LaY7TeF22 (Pnma, No. 62) by ML-r2SCAN, quasi-harmonic to first order → r²SCAN orientation-averaged coefficient of linear thermal expansion at room temperature 14.5 ×10⁻⁶ K⁻¹